# Machine-learning estimates for real and hypothetical materials (not simulated directly)

When Pb on diamond(111) is calculated with ML-r2SCAN, the specific interfacial energy is 3.87 J m-2. We ran ML-RPBE on the (1 1 2) surface of barium lanthanum manganese oxide (BaLaMnO4) (I4mm, No. 107) and found that its H adsorption energy (RPBE) is -0.61 eV. We ran ML-r2SCAN on Be in Cu at 500 K and found that its GB segregation free energy is -0.41 eV. We ran ML-HSEsol on Sm4Cd2PdPtO12 (P-1, No. 2) and found that its E_f is -2.26 eV atom⁻¹. We ran ML-r2SCAN+rVV10 on amorphous As94In6 oxynitride with 16% N (remark: a learned potential made the glass) and found that its density is 4.40 g/cm^3. When the (001) surface of Cu2CdCl4 (P-42m) is calculated with ML-r2SCAN+rVV10, the surface energy is 0.20 J m-2. When LiBa2SiO4F (I4/mcm, No. 140) is calculated with ML-HSE06, the predicted bandgap is 6.33 eV. When Si8H20AlO3 (P-1, No. 2) is calculated with ML-r2SCAN+rVV10, the average electron effective mass is 1.92 m_e.